Estimates, from a fitted model

For each compound: ML-estimated band gap [eV]; ML-estimated θ_D [kelvins]; ML-estimated fusion temperature [K]; ML-estimated modulus of compression [GPa]
BaEu1.92Sr0.08PtO5, 1.80, 309, 2000, 132
RhBrC5H4N2O2, 2.88, 239, 550, 11.6
Li15Eu3Tl6B2Se18, 1.38, 176, 1000, 29.1
La8Sb2W2Se19, 1.34, 210, 1500, 52
TiCa2SrCl2O8, 3.86, 374, 1200, 61
SnGa2S5, 2.48, 261, 1200, 32.0
Ca0.98Sn0.02I2, 5.61, 140, 1000, 14.4
Ba3In(BS3)3, 3.09, 236, 1200, 32.6